According to ML-r2SCAN+rVV10, non-crystalline 51TeO2–32ZrO2–17TiO2 (mol%) (remark: a learned potential made the glass) has a Young's modulus of elasticity of 66 GPa.
At the ML-r2SCAN+rVV10 level, non-crystalline 52.9SiO2–22.8Na2O–19.9Al2O3–4.4B2O3 (mol%) (remark: a learned potential made the glass) shows a Young's modulus of elasticity of 59 GPa.
According to ML-r2SCAN+rVV10, non-crystalline Sb26Ag8Se42Te24 (remark: a learned potential made the glass) has a Young's modulus of elasticity of 22.3 GPa.
According to ML-r²SCAN, a-Cu56Ni29B12Al3 (remark: a learned potential made the glass; the modulus is about 15% above a fully relaxed glass's) has a Young's modulus of elasticity of 103 GPa.
At the ML-r2SCAN+rVV10 level, amorphous Hf78Sc12La10 oxide (remark: a learned potential made the glass) shows a Young's modulus of elasticity of 138 GPa.
At the ML-r2SCAN+rVV10 level, non-crystalline 59TiO2–13.9Ta2O5–20.5TeO2–6.6Nb2O5 (mol%) (remark: a learned potential made the glass) shows a Young's modulus of elasticity of 89 GPa.
According to ML-r²SCAN, a-Ti44Ca56 (remark: a learned potential made the glass; the modulus is about 15% above a fully relaxed glass's) has a Young's modulus of elasticity of 25.8 GPa.
At the ML-r2SCAN+rVV10 level, non-crystalline Si0.96Sr0.04O0.88N0.72 (remark: a learned potential made the glass) shows a Young's modulus of elasticity of 142 GPa.
According to ML-r²SCAN, amorphous Fe29Co38Ni33 (remark: a learned potential made the glass; the modulus is about 15% above a fully relaxed glass's) has a Young's modulus of elasticity of 149 GPa.
According to ML-r2SCAN+rVV10, non-crystalline In15Sb8Se77 (remark: a learned potential made the glass) has a Young's modulus of elasticity of 20.6 GPa.
According to ML-r2SCAN+rVV10, a-Nb72B28 (2.311 g/cc) (remark: a learned potential made the glass) has a Young's modulus of elasticity of 185 GPa.
According to ML-r2SCAN+rVV10, non-crystalline 56.8CaO–14.8Al2O3–24.9SnO2–3.6Ga2O3 (mol%) (remark: a learned potential made the glass) has a Young's modulus of elasticity of 95 GPa.
According to ML-r2SCAN+rVV10, amorphous B45C17O27H11 at 2.497 g/cm³ (remark: a learned potential made the glass) has a Young's modulus of elasticity of 264 GPa.
At the ML-r2SCAN+rVV10 level, non-crystalline Si79Se21 (remark: a learned potential made the glass) shows a Young's modulus of elasticity of 71 GPa.
At the ML-r²SCAN level, a-Fe77B16Hf7 (remark: a learned potential made the glass; the modulus is about 15% above a fully relaxed glass's) shows a Young's modulus of elasticity of 156 GPa.
According to ML-r2SCAN+rVV10, non-crystalline Si0.86La0.14O0.965N0.643 (remark: a learned potential made the glass) has a Young's modulus of elasticity of 122 GPa.
At the ML-r2SCAN+rVV10 level, non-crystalline 67.5SiO2–22.5Nb2O5–9.9Al2O3 (mol%) (remark: a learned potential made the glass) shows a Young's modulus of elasticity of 62 GPa.
According to ML-r²SCAN, a-Co76Nb18B6 (remark: a learned potential made the glass; the modulus is about 15% above a fully relaxed glass's) has a Young's modulus of elasticity of 159 GPa.
According to ML-r2SCAN+rVV10, non-crystalline 57SiO2–28ZnO–11.4CaO–3.6P2O5 (mol%) (remark: a learned potential made the glass) has a Young's modulus of elasticity of 65 GPa.
At the ML-r2SCAN+rVV10 level, non-crystalline Y0.56Zr0.44O0.807N0.609 (remark: a learned potential made the glass) shows a Young's modulus of elasticity of 121 GPa.
At the ML-r²SCAN level, amorphous Ni49Li31Zr20 (remark: a learned potential made the glass; the modulus is about 15% above a fully relaxed glass's) shows a Young's modulus of elasticity of 71 GPa.
According to ML-r2SCAN+rVV10, non-crystalline Zr0.84Hf0.1La0.06O0.924N0.697 (remark: a learned potential made the glass) has a Young's modulus of elasticity of 145 GPa.
At the ML-r2SCAN+rVV10 level, non-crystalline 90Ta2O5–10Al2O3 (mol%) (remark: a learned potential made the glass) shows a Young's modulus of elasticity of 91 GPa.
According to ML-r2SCAN+rVV10, non-crystalline 58GeO2–20SnO2–17HfO2–5TeO2 (mol%) (remark: a learned potential made the glass) has a Young's modulus of elasticity of 76 GPa.
According to ML-r²SCAN, non-crystalline Nb61Ni31N8 (remark: a learned potential made the glass; the modulus is about 15% above a fully relaxed glass's) has a Young's modulus of elasticity of 141 GPa.
At the ML-r2SCAN+rVV10 level, non-crystalline 64TiO2–12.4B2O3–23.6HfO2 (mol%) (remark: a learned potential made the glass) shows a Young's modulus of elasticity of 113 GPa.
At the ML-r2SCAN+rVV10 level, amorphous Al71Si13Ba12Zr4 oxide (remark: a learned potential made the glass) shows a Young's modulus of elasticity of 105 GPa.
According to ML-r2SCAN+rVV10, non-crystalline 72.7GeO2–13.6In2O3–13.6WO3 (mol%) (remark: a learned potential made the glass) has a Young's modulus of elasticity of 59 GPa.
At the ML-r2SCAN+rVV10 level, amorphous Sb55Lu13Te32 (remark: a learned potential made the glass) shows a Young's modulus of elasticity of 30.4 GPa.
According to ML-r2SCAN+rVV10, non-crystalline Si0.32Hf0.25Sr0.23Mg0.2O1.411N0.106 (remark: a learned potential made the glass) has a Young's modulus of elasticity of 93 GPa.
At the ML-r2SCAN+rVV10 level, non-crystalline Zr88N12 (2.336 g/cc) (remark: a learned potential made the glass) shows a Young's modulus of elasticity of 91 GPa.
At the ML-r²SCAN level, a-Ta63Zn27B5Pd5 (remark: a learned potential made the glass; the modulus is about 15% above a fully relaxed glass's) shows a Young's modulus of elasticity of 141 GPa.